Ca₃Ga₄Ge₈Nb₁₀ in P6₃/mcm was studied in ML-r2SCAN meta-GGA (remark: without LO-TO splitting), where its highest Γ-point phonon frequency equals 315 cm^-1.

N₄Sc₄Ti₃ in R3m was studied in ML-r2SCAN meta-GGA, where its formation energy per atom equals -1.55 eV atom⁻¹.